Approximate values from a learned model for real and hypothetical materials (not simulated directly).

| compound | space group | case | theory | enthalpy of solution from the pure element [eV] |
|---|---|---|---|---|
| Cu | Fm-3m | dilute Ru solute | ML-r2SCAN | 1.06 |
| niobium metal (Nb) | - | Pd as a dilute alloying solute | ML-r2SCAN | -0.89 |